Co3 O16 Rh1 Sb4 [Pm]
functional: ML-r²SCAN+U
spacing between the uppermost valence band and the next one of like spin: 0.13 eV

Ba2 Mn1 Te5 Zr1 [P-1]
functional: ML-r²SCAN+rVV10
spacing between the uppermost valence band and the next one of like spin: 0.02 eV

ZnCo2F9 [C2]
functional: ML-r²SCAN+U
spacing between the uppermost valence band and the next one of like spin: 0.04 eV

Mn4 O8 Sn1 [C2/m]
functional: ML-r²SCAN+U
spacing between the uppermost valence band and the next one of like spin: 0.32 eV

Br1 Cl1 Cu1 F2 K2 [Cmce]
functional: ML-r2SCAN meta-GGA
spacing between the uppermost valence band and the next one of like spin: 0.02 eV

Ba1 Ca1 Mo2 O8 [R-3]
functional: ML-r²SCAN+U
spacing between the uppermost valence band and the next one of like spin: 0.00 eV

Cr3OF7 [P3m1]
functional: ML-r²SCAN+U+rVV10
spacing between the uppermost valence band and the next one of like spin: 0.02 eV

F4 H8 Ni3 Ra3 [R3]
functional: ML-r²SCAN+U
spacing between the uppermost valence band and the next one of like spin: 0.11 eV

Ge7 H11 Mn1 N5 O7 [P-1]
functional: ML-r²SCAN+rVV10
spacing between the uppermost valence band and the next one of like spin: 0.29 eV

Al3 In2 S6 U1 [P63/m]
functional: ML-r2SCAN meta-GGA
spacing between the uppermost valence band and the next one of like spin: 0.00 eV

Fe1 Li2 O7 P1 Si1 [P-1]
functional: ML-r²SCAN+U
spacing between the uppermost valence band and the next one of like spin: 0.02 eV

Cs2 I6 U1 [R-3]
functional: ML-r²SCAN+rVV10
spacing between the uppermost valence band and the next one of like spin: 0.00 eV

Rb9Ca6Np3WSe20 [C2/m]
functional: ML-r²SCAN+rVV10
spacing between the uppermost valence band and the next one of like spin: 0.04 eV

Ca1 Ge1 Mn1 O4 [Pnma]
functional: ML-r²SCAN+U
spacing between the uppermost valence band and the next one of like spin: 0.00 eV

CdNi2F6 [P-31m]
functional: ML-r²SCAN+U
spacing between the uppermost valence band and the next one of like spin: 0.01 eV

Ac2 K2 Mn2 O8 Th1 [I-4]
functional: ML-r²SCAN+U
spacing between the uppermost valence band and the next one of like spin: 0.10 eV